{"compound": "AgPdSc2", "space_group": "No. 123", "method": "ML-DFT-r2SCAN", "shear modulus [GPa]": 34.3}
{"compound": "K3Rb2CsF6", "space_group": "No. 12", "method": "ML-DFT-r2SCAN", "CBM effective mass [m0]": 0.50}
{"compound": "C8H12CdN6O4S2", "space_group": "No. 14", "method": "ML-r2SCAN+rVV10", "CBM effective mass [m0]": 6.5}
{"compound": "Er6FeBi", "space_group": "Pm-3", "method": "ML-DFT-r2SCAN", "ΔE_f [eV per atom]": -0.17}
{"compound": "Ta3Hf3N2", "space_group": "No. 47", "system": "(010) facet", "method": "an ML model of the study of adsorption in HSE06 (starting from r2SCAN's structures)", "E_ads(H) from HSE06 [eV]": -1.19}
{"compound": "ZnCs3H3I8", "space_group": "No. 5", "method": "ML-r2SCANh", "high-frequency relative permittivity": 3.08}
{"compound": "SbGaCu", "space_group": "No. 62", "system": "(101) facet", "method": "ML-DFT-r2SCAN", "work function [eV]": 4.49}
{"compound": "LiBeP", "space_group": "P4/nmm", "system": "Pt on P's site", "method": "ML-r2SCAN with HSE06 band edges", "remark": "further charges may be stable", "E(+/0) - E_VBM [eV]": 0.77}
{"compound": "Sn2Sc5O8", "space_group": "No. 71", "method": "ML-r2SCAN+U", "shear modulus [GPa]": 47.1}
{"compound": "PtCoO2(11−20) covered by CuZn(110)", "method": "ML-r2SCAN+rVV10", "remark": "this method failed a lab check", "ideal work of separation [J/m2]": 2.31}
{"compound": "Ta2HfO7", "space_group": "No. 205", "method": "ML-DFT-HSE06", "high-frequency relative permittivity": 3.09}
{"compound": "monolayer SnS on Cu(111)", "method": "ML-r2SCAN+rVV10", "unrelaxed W_sep [J/m2]": 1.05}
{"compound": "Cu6YGe2", "space_group": "No. 123", "system": "(100) facet", "method": "ML-RPBE", "RPBE adsorption energy of O [eV]": -0.86}
{"compound": "La2SiO5(−101) covered by Tl(0001)", "method": "ML-r2SCAN+rVV10", "remark": "this method failed a lab check", "ideal work of separation [J/m2]": 0.51}
{"compound": "amorphous Zr96Ti4 oxide", "method": "ML-r2SCAN with HSE06's shift", "remark": "a learned potential made the glass; this method failed a lab check", "predicted optical band gap E_g from the Tauc plot [eV]": 4.80}
{"compound": "Ti3Cu3Li5GeO12", "space_group": "No. 2", "method": "ML-r2SCANh", "high-frequency relative permittivity": 4.61}
{"compound": "BiLiS2", "space_group": "No. 156", "system": "(11-20) facet", "method": "ML-DFT-r2SCAN", "surface formation energy [J/m2]": 0.38}
{"compound": "ZnIrNi2", "space_group": "No. 65", "method": "ML-DFT-r2SCAN", "B_0 [GPa]": 227}
{"compound": "amorphous Al45Si42Ta13 oxide", "method": "ML-r2SCAN+rVV10", "remark": "a learned potential made the glass", "E_form [eV per atom]": -3.04}
{"compound": "InYN2", "space_group": "No. 33", "method": "ML-DFT-r2SCAN", "shear modulus [GPa]": 36.0}
{"compound": "α-Cr2CaO4", "method": "ML-r2SCAN+U", "remark": "without LO-TO splitting", "ω_max(Γ) [1/cm]": 663}
{"compound": "CaLa2Se3", "space_group": "P-3m1", "method": "ML-r2SCAN+rVV10", "shear modulus [GPa]": 34.8}
{"compound": "SnZn2Ti2", "space_group": "No. 65", "system": "neutral Zn vacancy (VZn), Zn-rich", "method": "ML-DFT-r2SCAN", "formation enthalpy [eV]": 1.34}
{"compound": "amorphous In23Se45S17Nb15", "method": "ML-r2SCAN with HSE06's shift", "remark": "a learned potential made the glass; this method failed a lab check", "predicted optical band gap E_g from the Tauc plot [eV]": 1.51}